crystal, method, remark, electron barrier from the first layer into the second [eV]
La0.5Y0.5Ga0.5Lu0.5O3–LaSc0.5Al0.5O3 heterointerface on a (001) AgNbO3 substrate, an ML model of a dielectric-dependent hybrid with spin–orbit coupling, this method failed a lab check, -0.49